formula & theory & remark & result \\
\hline
ZnMgSe (Zn content 75%)/GaAs interface, strained to GaAs (110) & ML-HSE06 + SOC & this method failed a lab check & valence band offset E$_{v}$(Zn$_{0.75}$Mg$_{0.25}$Se) − E$_{v}$(GaAs) -1.15 eV \\
InGaSb (In content 37.5%)/InAlSb (In content 12.5%) interface, strained to InP (001) & ML-HSE06 + SOC & this method failed a lab check & valence band offset E$_{v}$(In$_{0.375}$Ga$_{0.625}$Sb) − E$_{v}$(In$_{0.125}$Al$_{0.875}$Sb) 0.49 eV \\
In$_{0.5625}$Al$_{0.4375}$As$_{0.875}$Sb$_{0.125}$/Al$_{0.625}$Ga$_{0.375}$As$_{0.4375}$Sb$_{0.5625}$ interface, strained to AlAs (001) & ML-HSE06 + SOC & this method failed a lab check & valence band offset E$_{v}$(In$_{0.5625}$Al$_{0.4375}$As$_{0.875}$Sb$_{0.125}$) − E$_{v}$(Al$_{0.625}$Ga$_{0.375}$As$_{0.4375}$Sb$_{0.5625}$) -0.27 eV \\
AlGaAs (Al content 12.5%)/InGaP (In content 31.25%) interface, strained to GaAs (001) & ML-HSE06 + SOC & this method failed a lab check & valence band offset E$_{v}$(Al$_{0.125}$Ga$_{0.875}$As) − E$_{v}$(In$_{0.3125}$Ga$_{0.6875}$P) 0.33 eV \\
In0.75Al0.0625Ga0.1875P/In0.375Al0.625As on InP(001) & ML-HSE06 + SOC & this method failed a lab check & valence band offset E$_{v}$(In$_{0.75}$Al$_{0.0625}$Ga$_{0.1875}$P) − E$_{v}$(In$_{0.375}$Al$_{0.625}$As) -0.11 eV \\
Hg$_{0.3125}$Zn$_{0.6875}$S$_{0.625}$Se$_{0.375}$/MgS interface, strained to InP (001) & ML-HSE06 + SOC & this method failed a lab check & valence band offset E$_{v}$(Hg$_{0.3125}$Zn$_{0.6875}$S$_{0.625}$Se$_{0.375}$) − E$_{v}$(MgS) 1.40 eV \\
InAs/In0.75Al0.25As0.9375Sb0.0625 on GaAs(001) & ML-HSE06 + SOC & this method failed a lab check & valence band offset E$_{v}$(InAs) − E$_{v}$(In$_{0.75}$Al$_{0.25}$As$_{0.9375}$Sb$_{0.0625}$) 0.09 eV \\
In0.0625Ga0.9375As/In0.4375Al0.5625As0.1875P0.8125 on In0.3125Ga0.6875As(001) & ML-HSE06 + SOC & this method failed a lab check & valence band offset E$_{v}$(In$_{0.0625}$Ga$_{0.9375}$As) − E$_{v}$(In$_{0.4375}$Al$_{0.5625}$As$_{0.1875}$P$_{0.8125}$) 0.65 eV \\
GeSn (Sn content 6.25%)/Si interface, strained to Si$_{0.25}$Ge$_{0.75}$ (001) & ML-HSE06 + SOC & this method failed a lab check & valence band offset E$_{v}$(Ge$_{0.9375}$Sn$_{0.0625}$) − E$_{v}$(Si) 0.80 eV \\
InGaAs (In content 43.75%)/InAsSb (Sb content 6.25%) interface, strained to InP (001) & ML-HSE06 + SOC & this method failed a lab check & valence band offset E$_{v}$(In$_{0.4375}$Ga$_{0.5625}$As) − E$_{v}$(InAs$_{0.9375}$Sb$_{0.0625}$) -0.22 eV \\
In$_{0.1875}$Al$_{0.8125}$As$_{0.4375}$P$_{0.5625}$/GaP interface, strained to GaAs (001) & ML-HSE06 + SOC & this method failed a lab check & valence band offset E$_{v}$(In$_{0.1875}$Al$_{0.8125}$As$_{0.4375}$P$_{0.5625}$) − E$_{v}$(GaP) -0.39 eV \\
GaSb/AlGaSb (Al content 37.5%) interface, strained to Al$_{0.3125}$Ga$_{0.6875}$Sb (001) & ML-HSE06 + SOC & this method failed a lab check & valence band offset E$_{v}$(GaSb) − E$_{v}$(Al$_{0.375}$Ga$_{0.625}$Sb) 0.18 eV \\
In0.875Ga0.125P0.4375Sb0.5625/ZnSe0.6875Te0.3125 on ZnTe(001) & ML-HSE06 + SOC & this method failed a lab check & valence band offset E$_{v}$(In$_{0.875}$Ga$_{0.125}$P$_{0.4375}$Sb$_{0.5625}$) − E$_{v}$(ZnSe$_{0.6875}$Te$_{0.3125}$) 0.71 eV \\
HgZnS (Hg content 37.5%)/InAsP (P content 81.25%) interface, strained to InP (001) & ML-HSE06 + SOC & this method failed a lab check & valence band offset E$_{v}$(Hg$_{0.375}$Zn$_{0.625}$S) − E$_{v}$(InAs$_{0.1875}$P$_{0.8125}$) -0.45 eV \\
InGaP (In content 43.75%)/Ge interface, strained to In$_{0.75}$Al$_{0.25}$As (001) & ML-HSE06 + SOC & this method failed a lab check & valence band offset E$_{v}$(In$_{0.4375}$Ga$_{0.5625}$P) − E$_{v}$(Ge) -0.81 eV \\
SiGe (Ge content 68.75%)/Si$_{0.46875}$Ge$_{0.40625}$Sn$_{0.125}$ interface, strained to Ge (001) & ML-HSE06 + SOC & this method failed a lab check & valence band offset E$_{v}$(Si$_{0.3125}$Ge$_{0.6875}$) − E$_{v}$(Si$_{0.46875}$Ge$_{0.40625}$Sn$_{0.125}$) 0.02 eV \\
GaAsP (P content 6.25%)/AlGaAs (Al content 87.5%) interface, strained to GaAs (001) & ML-HSE06 + SOC & this method failed a lab check & valence band offset E$_{v}$(GaAs$_{0.9375}$P$_{0.0625}$) − E$_{v}$(Al$_{0.875}$Ga$_{0.125}$As) 0.49 eV \\
GeSn (Sn content 6.25%)/GaAs interface, strained to Si$_{0.25}$Ge$_{0.75}$ (110) & ML-HSE06 + SOC & this method failed a lab check & valence band offset E$_{v}$(Ge$_{0.9375}$Sn$_{0.0625}$) − E$_{v}$(GaAs) 0.75 eV \\
CdSTe (Te content 12.5%)/CdTe interface, strained to ZnTe (001) & ML-HSE06 + SOC & this method failed a lab check & valence band offset E$_{v}$(CdS$_{0.875}$Te$_{0.125}$) − E$_{v}$(CdTe) -1.02 eV \\
AlGaN (Al content 12.5%)/InAlN (In content 18.75%) interface, strained to AlN (10−10) & ML-HSE06 + SOC & this method failed a lab check & valence band offset E$_{v}$(Al$_{0.125}$Ga$_{0.875}$N) − E$_{v}$(In$_{0.1875}$Al$_{0.8125}$N) 0.24 eV \\
InAs0.375P0.625/In0.5Al0.5As0.625Sb0.375 on GaSb(110) & ML-HSE06 + SOC & this method failed a lab check & valence band offset E$_{v}$(InAs$_{0.375}$P$_{0.625}$) − E$_{v}$(In$_{0.5}$Al$_{0.5}$As$_{0.625}$Sb$_{0.375}$) -0.27 eV \\
ZnCdSe (Zn content 81.25%)/InGaP (In content 62.5%) interface, strained to GaAs (001) & ML-HSE06 + SOC & this method failed a lab check & valence band offset E$_{v}$(Zn$_{0.8125}$Cd$_{0.1875}$Se) − E$_{v}$(In$_{0.625}$Ga$_{0.375}$P) -0.36 eV \\
GaAsP (P content 62.5%)/AlAsP (P content 50%) interface, strained to GaAs (001) & ML-HSE06 + SOC & this method failed a lab check & valence band offset E$_{v}$(GaAs$_{0.375}$P$_{0.625}$) − E$_{v}$(AlAs$_{0.5}$P$_{0.5}$) 0.58 eV \\
InGaP (In content 62.5%)/Al$_{0.5625}$Ga$_{0.4375}$As$_{0.75}$P$_{0.25}$ interface, strained to GaAs (001) & ML-HSE06 + SOC & this method failed a lab check & valence band offset E$_{v}$(In$_{0.625}$Ga$_{0.375}$P) − E$_{v}$(Al$_{0.5625}$Ga$_{0.4375}$As$_{0.75}$P$_{0.25}$) -0.03 eV \\
InGaAs (In content 56.25%)/InGaSb (In content 25%) interface, strained to GaAs (001) & ML-HSE06 + SOC & this method failed a lab check & valence band offset E$_{v}$(In$_{0.5625}$Ga$_{0.4375}$As) − E$_{v}$(In$_{0.25}$Ga$_{0.75}$Sb) -1.03 eV \\
In$_{0.9375}$Al$_{0.0625}$As$_{0.75}$P$_{0.25}$/InAlAs (In content 12.5%) interface, strained to GaAs (001) & ML-HSE06 + SOC & this method failed a lab check & valence band offset E$_{v}$(In$_{0.9375}$Al$_{0.0625}$As$_{0.75}$P$_{0.25}$) − E$_{v}$(In$_{0.125}$Al$_{0.875}$As) 0.57 eV \\
GaSb/Hg0.25Mg0.75Se on InP(001) & ML-HSE06 + SOC & this method failed a lab check & valence band offset E$_{v}$(GaSb) − E$_{v}$(Hg$_{0.25}$Mg$_{0.75}$Se) 1.96 eV \\
AlAsP (P content 12.5%)/In$_{0.4375}$Al$_{0.4375}$Ga$_{0.125}$P interface, strained to GaAs (110) & ML-HSE06 + SOC & this method failed a lab check & valence band offset E$_{v}$(AlAs$_{0.875}$P$_{0.125}$) − E$_{v}$(In$_{0.4375}$Al$_{0.4375}$Ga$_{0.125}$P) 0.13 eV \\
Si/SiGe (Ge content 40.625%) interface, strained to Si$_{0.625}$Ge$_{0.375}$ (001) & ML-HSE06 + SOC & this method failed a lab check & valence band offset E$_{v}$(Si) − E$_{v}$(Si$_{0.59375}$Ge$_{0.40625}$) -0.23 eV \\
AlAs0.4375P0.5625/GaAs0.5625P0.4375 on In0.125Al0.875Sb(001) & ML-HSE06 + SOC & this method failed a lab check & valence band offset E$_{v}$(AlAs$_{0.4375}$P$_{0.5625}$) − E$_{v}$(GaAs$_{0.5625}$P$_{0.4375}$) -0.50 eV \\
In0.3125Ga0.6875P/In0.1875Ga0.8125As0.75P0.25 on AlAs(001) & ML-HSE06 + SOC & this method failed a lab check & valence band offset E$_{v}$(In$_{0.3125}$Ga$_{0.6875}$P) − E$_{v}$(In$_{0.1875}$Ga$_{0.8125}$As$_{0.75}$P$_{0.25}$) -0.31 eV \\
AlGaAs (Al content 31.25%)/AlSb interface, strained to In$_{0.75}$Al$_{0.25}$As (001) & ML-HSE06 + SOC & this method failed a lab check & valence band offset E$_{v}$(Al$_{0.3125}$Ga$_{0.6875}$As) − E$_{v}$(AlSb) -0.26 eV \\